At the ML-r2SCAN level, CoTa on amorphous Al2O3 (remark: a learned potential made the glass; this method failed a lab check) shows a Φ<sub>m</sub>,eff of 3.88 eV.
According to ML-r2SCAN, PrSc4Fe5 (space group P4/m) has a bulk modulus K of 72 GPa.
At the ML-r2SCAN level, an amorphous SiO<sub>2</sub>/HfO<sub>2</sub> stack with an oxide layer whose cations are 75% rubidium and 25% germanium (remark: a learned potential made the glass; this method failed a lab check; the HfO2 is largely crystalline) shows a V<sub>t</sub> shift of -1.631 V.
According to ML-r2SCAN, KSm2(AsO4)(As2O7) (space group Pmmn) has a bulk modulus K of 73 GPa.
At the ML-r²SCAN+rVV10 level, Cu<sub>3</sub>Au (111)/ZrN (001) (remark: this method failed a lab check) shows an interface separation energy of 2.39 J/m2.
According to ML-r2SCAN, a (20-21)-oriented Cu3 Fe3 Zr2 surface (space group P6<sub>3</sub>/mmc, No. 194) has a work function φ of 4.00 eV.
At the ML-HSE06 with spin–orbit coupling level, an InSb<sub>0.125</sub>P<sub>0.875</sub>/In<sub>0.375</sub>Al<sub>0.0625</sub>Ga<sub>0.5625</sub>As<sub>0.125</sub>P<sub>0.875</sub> heterostructure (substrate: AlAs<sub>0.875</sub>P<sub>0.125</sub>(001)) (remark: this method failed a lab check) shows a barrier height for electrons going from InP<sub>0.875</sub>Sb<sub>0.125</sub> to In<sub>0.375</sub>Al<sub>0.0625</sub>Ga<sub>0.5625</sub>As<sub>0.125</sub>P<sub>0.875</sub> of 0.46 eV.
According to ML-r²SCAN+rVV10 with HSE06 band edges, ZrS<sub>2</sub> monolayer on a Co (10-10) electrode (remark: this method failed a lab check) has a Schottky barrier height for electrons of 0.50 eV.
At the ML-HSE06 level, Li3 S4 V1 (space group P-43m, No. 215) shows a high-frequency dielectric constant of 3.27.
At the ML-r2SCAN level, amorphous Si79Sr15Mg6 oxynitride with 39% N (remark: a learned potential made the glass) shows a ΔE<sub>f</sub> of -2.19 eV/atom.
According to ML-r²SCAN+rVV10, a single cobalt impurity atom in Bi (space group R-3m, No. 166) has an enthalpy of solution from the pure element of 2.28 eV.
At the ML-r²SCAN+rVV10 level, I2 Mg1 Zn1 (space group R3m, No. 160) shows a conduction-band effective mass of 0.41 m0.